Machine-learning estimates, not calculations

- monoclinic Ga2O3, Fe–Re defect pair (FeGa–ReGa): ML-predicted HSE06 pair binding energy (energy released on pairing) for (Fe_{Ga}-Re_{Ga})^{••} from Fe_{Ga}^{×} + Re_{Ga}^{••} 0.02 eV
- MgO (space group Fm-3m), C–Na defect pair (CO–NaMg): ML-HSE06 pair binding energy (energy released on pairing) for (C_{O}-Na_{Mg})^{•••} from C_{O}^{••••} + Na_{Mg}′ 2.28 eV
- 3C-CSi, In_{i} diffusion, 3+ charge state: surrogate r²SCAN migration barrier 2.85 eV
- alpha-Al2O3 (space group R-3c), Fe on Al's site next to Hf on Al's site: ML-estimated HSE06 pair binding energy (energy released on pairing) for (Fe_{Al}-Hf_{Al})′ from Fe_{Al}′ + Hf_{Al}^{×} 1.17 eV
- monoclinic HfO2 (space group P21/c), S–Cr defect pair (S_{O}–Cr_{i}): estimated HSE06 pair binding energy (energy released on pairing) for (S_{O}-Cr_{i})′′ from S_{O}^{×} + Cr_{i}′′ 0.69 eV
- c-Si, As–Li defect pair (As_{Si}–Li_{i}): ML-estimated HSE06 pair binding energy (energy released on pairing) for (As_{Si}-Li_{i})^{••} from As_{Si}^{•} + Li_{i}^{•} -0.47 eV
- BAs (space group F-43m), Mn migration by the interstitial mechanism, zinc-blende, charge 0: ML-predicted r²SCAN migration barrier 1.73 eV
- wurtzite GaN (space group P63mc), vacancy of N next to interstitial Ga: surrogate HSE06 pair binding energy (energy released on pairing) for (V_{N}-Ga_{i})′ from V_{N}′ + Ga_{i}^{•} + e⁻ 3.41 eV
- bulk 2H-S2W, Cu_{i} diffusion, neutral charge state: surrogate r²SCAN migration barrier 0.79 eV
- alpha-quartz SiO2 (space group P3221), As on Si's site next to interstitial Be: ML-predicted HSE06 pair binding energy (energy released on pairing) for (As_{Si}-Be_{i})^{•••} from As_{Si}^{•} + Be_{i}^{••} -2.18 eV
- CuAu-I ordered As2GaIn, Ga–Sr defect pair (GaAs–SrGa), ordered alloy structure: estimated HSE06 pair binding energy (energy released on pairing) for (Ga_{As}-Sr_{Ga})^{••} from Ga_{As}^{•} + Sr_{Ga}^{×} + h⁺ 0.95 eV
- cubic InP (space group F-43m), B–Na defect pair (BIn–NaIn): surrogate HSE06 pair binding energy (energy released on pairing) for (B_{In}-Na_{In})^{×} from B_{In}^{×} + Na_{In}^{×} 0.43 eV
- alpha-OSn, Cl–F defect pair (ClO–FO): ML-HSE06 pair binding energy (energy released on pairing) for E_F at the CBM -0.12 eV
- CaF2 (space group Fm-3m), Hf on Ca's site next to interstitial Mn: ML-predicted HSE06 pair binding energy (energy released on pairing) for (Hf_{Ca}-Mn_{i})^{×} from Hf_{Ca}^{×} + Mn_{i}^{×} 1.14 eV
- HfO4Zr (space group Pc), Cd–Y defect pair (CdZr–YZr), ordered alloy structure: surrogate HSE06 pair binding energy (energy released on pairing) for (Cd_{Zr}-Y_{Zr})′′′ from Cd_{Zr}′′ + Y_{Zr}′ -0.25 eV
- GaInO4Zn (space group P2/m), Ge–Sn defect pair (GeGa–SnZn), ordered alloy structure: ML-predicted HSE06 (remark: shallow levels aren't counted) (3+/2+) CTL below the CBM 0.28 eV